Machine-learning estimates (not first-principles results)

crystal  space group  method  remark  result
(02-21) trigonal Li3In2Fe surface  P-3m1  ML-DFT (r2SCAN)  -  surface energy σ 0.7 J/m2
SbTeS3  P21/c  ML-r2SCAN+rVV10  -  electron effective mass m* 0.4 m_e
tetragonal TlInSnSe4  I-4  ML-r2SCAN, quasi-harmonic to first order  -  average linear CTE at 300 K (r2SCAN) 17 ×10⁻⁶ K⁻¹
OsB2–AlGaSb2 (110) interface  -  ML-DFT (r2SCAN)  -  interfacial energy γ 1.2 J/m2
monoclinic TaBeCu5S5  Cm  ML-r2SCAN+rVV10  -  predicted electronic band gap 1.3 eV
single-layer WSe2 in contact with CoSi2 (111)  -  ML-r2SCAN+rVV10 with HSE06 band edges  this method failed a lab check  n-type SBH 1.5 eV
amorphous Hf0.49Al0.4Ca0.11O1.69  -  ML-r2SCAN with HSE06's shift  a learned potential made the glass; this method failed a lab check  predicted Tauc bandgap Eg 5.7 eV
Au3Cu–ZnS (001) interface  -  ML-r2SCAN with HSE06 band edges  this method failed a lab check  n-type SBH 1.7 eV